Estimates, from a fitted model

Using As9SbTe6? Its ML-estimated thermal conductivity k is 0.017 W/(cm K).
entry: Ba<sub>2</sub>HgSe<sub>3</sub> (Pnma) | ML-estimated thermal conductivity | 0.75 W m⁻¹ K⁻¹